Rough figures, taken from calculations and perturbed at random

At the approximate HSE06 level, interstitial H next to interstitial N in monoclinic HfO2 (remark: H_i–N_i can rearrange into a lower defect) shows a +3/+2 level relative to the VBM of 2.16 eV.